Estimated by a model fitted to DFT

compound & functional & remark & work of separation [J/m²] \\
\hline
cubic Co₂MnGa(111)/cubic Li₂S(111) & ML-r2SCAN+rVV10 & this method failed a lab check: work of separation & 1.6 \\
CrB-type NiB(110)/tetragonal AlInP₂(001) [zincblende (100)] & ML-r2SCAN+rVV10 & this method failed a lab check: work of separation & 1.9 \\
rhombohedral Sb₂Te₃(0001)/tetragonal ZrO₂(101) & ML-r2SCAN+rVV10 & - & 0.3 \\
cubic LaRh₂(100)/cubic ScS(100) & ML-r2SCAN+rVV10 & - & 2 \\
hexagonal Sr(10-10)/hexagonal InN(0001)A & ML-r2SCAN+rVV10 & this method failed a lab check: work of separation & 2.1 \\
rock-salt NdSb(100)/cubic TiRu(111) & ML-r2SCAN+rVV10 & - & 2.6 \\
Cmcm TiSi2(001) on Pnma IrGe(001) & ML-r2SCAN+rVV10 & - & 2.8 \\
monoclinic Pd₅B₂(100)/tetragonal Hf₃Si₂(110) & ML-r2SCAN+rVV10 & - & 4.2 \\
monoclinic HfTe₃(001)/CaCu5-type ThIr₅(11-21) & ML-r2SCAN+rVV10 & - & 1.8 \\
P63mc AlN(10-10) on I41/a CaMoO4(101) & ML-r2SCAN+rVV10 & - & 1.4 \\
Pm-3m CoAl(110) on Cmcm Zr3AlN(010) & ML-r2SCAN+rVV10 & - & 4 \\
cubic HfW₂(110)/orthorhombic YGe₃(010) & ML-r2SCAN+rVV10 & - & 4.2 \\
cementite-type Cr₃C(001)/MAX-phase Zr₂InN(10-10) & ML-r2SCAN+rVV10 & - & 3 \\
C15 NdPt₂(110)/pyrite-type PdSb₂(110) & ML-r2SCAN+rVV10 & - & 2.5 \\
hexagonal PtSn(10-10)/α-MoGe₂(001) & ML-r2SCAN+rVV10 & - & 2 \\
P42/mnm Ti2N(110) on P21/m TaS3(10-1) & ML-r2SCAN+rVV10 & - & 3.7 \\
orthorhombic V₆Si₅(110)/chalcopyrite CuBS₂(103) & ML-r2SCAN+rVV10 & this method failed a lab check: work of separation & 2.3 \\
tetragonal NiF₂(110)/β-Ag₂MoO₄(110) & ML-r2SCAN+rVV10 & - & 0.7 \\
cubic NiAl(110)/orthorhombic Ti₃B₄(001) & ML-r2SCAN+rVV10 & - & 3.1 \\
Ta₂Si(112)–CuPd(110) interface & ML-r2SCAN+rVV10 & this method has passed no lab check, and failed one on pairs that react & 4 \\
Al3Sc(111) on V-ended VB2(0001) (aluminium diboride structure) & ML-r2SCAN+rVV10 & this method has passed no lab check, and failed one on pairs that react & 4.1 \\
Fd-3m HfMo2(110) on P6/mmm NdGa2(0001) & ML-r2SCAN+rVV10 & - & 3.7 \\
P-3m1 TiTe2(0001) on P42/mnm IrO2(100) & ML-r2SCAN+rVV10 & - & 0.5 \\
cubic MgAl₂O₄(100)/orthorhombic ZnSb(100) & ML-r2SCAN+rVV10 & - & 1 \\
Pnma TaVO5(100) on Cmcm InPO4(010) & ML-r2SCAN+rVV10 & - & 1.4 \\
cubic Sc₄C₃(110)/cubic PbSe(100) & ML-r2SCAN+rVV10 & - & 1.9 \\
tetragonal Rb₂CaH₄(001)/rhombohedral BaSnF₆(10-10) & ML-r2SCAN+rVV10 & - & 0.3 \\
4H-CdBr₂(0001) [4H polytype]/orthorhombic AlO₂H(100) & ML-r2SCAN+rVV10 & - & 0.2 \\
orthorhombic ScGe₂(010)/δ-NbN(100) & ML-r2SCAN+rVV10 & - & 2 \\
hexagonal Ru(0001)/B2 VTc(111) & ML-r2SCAN+rVV10 & - & 5.2 \\
C49-structured TiSi₂(010)–Cu(001) interface & ML-r2SCAN+rVV10 & this method has passed no lab check, and failed one on pairs that react & 3.1 \\
monoclinic Nb₂O₅(100)/fluorite CaF₂(110) & ML-r2SCAN+rVV10 & - & 0.8 \\